These calculated values have been blurred a little, so none is exact.

In this work, the association energy (neutral defects, > 0 is attractive) for the Vac(Mg)–Na(Mg) center in magnesium oxide at the approximate HSE06 level is 1.1 eV.
We consider Pm-3m LaCd(110) on Pmc21 ScAlN2(110) [wurtzite (10-10)] (remark: this method failed a lab check: work of separation), for which the approximate r2SCAN+rVV10 separation work is 1.9 J m⁻².
With approximate r2SCAN, the association energy ((Be(Ga)-S(As))× from Be(Ga)′ + S(As)•, > 0 is attractive) for Be on Ga's site next to S on As's site in CuAu-I ordered InGaAs2 (P-4m2, an ordered alloy) is about 0.4 eV.
Estimated energy of segregation to the interface from within Al0.25Ga0.75As for interfacial Ge occupying Al or Ga lattice sites in the Al0.25Ga0.75As/GaAs(001) heterostructure (1.56 × 10¹⁴ atoms per square centimeter) (approximate r2SCAN): about 0.05 eV.
If approximate PBE0 is used for the Zr(Al)–Ca(Al) center in alpha-alumina, the resulting association energy ((Ca(Al)-Zr(Al))× from Ca(Al)′ + Zr(Al)•, > 0 is attractive) is about 0.39 eV.
This section concerns the interface of β-Al0.25Ga1.75O3 with β-Ga2O3, strained to β-In0.25Ga1.75O3 (001), whose conduction-band edge of the second layer above that of the first layer in approximate dielectric-dependent hybrid + spin-orbit coupling is 0.08 eV.
Estimated valence-band edge of the film above that of the substrate for the orthorhombic PbZrO3(011)/trigonal Mg3Nb6O11(10-10) heterojunction (approximate r2SCAN+rVV10 with HSE06 band edges): about -1.8 eV.
The table lists the approximate HSE06 E_mig along [0 1 0] for chlorine interstitial migration in gallium oxide (No. 12, β-phase, -1 charge state) as 0.26 eV.
The approximate r2SCAN value of the metastable trap level E_t − E_v (2-/-) for Ca on Hf's site next to N on O's site in monoclinic HfO2 (P21/c) is about 1.66 eV.
For the E(impurity at interface) − E(impurity in bulk Ge) of substitutional N on Ge or Si sites at the Ge/Si(001) interface (1.69 × 10¹⁴ atoms per square centimeter) (remark: another sort of site lies lower), approximate r2SCAN yields about -0.50 eV.
System: Sr on La's site next to a vacancy of La in hexagonal La2O3 (P-3m1) (remark: the host may rearrange around Sr_La–v_La(0); the host may rearrange around Sr_La–v_La(-2)); functional: approximate HSE06; trap level E_t − E_v (2-/0): about 1.44 eV.
For reference, the approximate r2SCAN energy change on moving the impurity from the main interface site to the Ge site in the first atomic layer of Si0.5Ge0.5 for Se_Ge or Se_Si at the Si0.5Ge0.5/Si(110) interface (1.19 × 10¹⁴ atoms per square centimeter) (remark: the alloy is an ordered stand-in) is 0.1 eV.
